Learned estimates of DFT results (not first-principles results).

Calculations on La2Cu4ZnGe3 (I41/amd, tetragonal) with ML-DFT (r2SCAN) yield a predicted electronic band gap of 0.0 eV.
With ML-r2SCAN+rVV10, we obtain for ordered Rb1.5Na0.5US3 (C2/m, monoclinic) a predicted electronic band gap of 0.5 eV.
Calculations on C16H20NiO10 (P-1) with ML-r2SCAN+rVV10 yield a predicted electronic band gap of 2.5 eV.
With ML-DFT (r2SCAN), we obtain for Ti2Al3 (C2/m) a predicted electronic band gap of 0.0 eV.